Surrogate-model predictions

[ML-estimated HSE06 hybrid DFT] monoclinic hafnium dioxide (space group P21/c), interstitial Na neighboring Mg replacing Hf (remark: shallow levels aren't counted): charge-state transition level (−/+) referenced to the VBM = 0.99 eV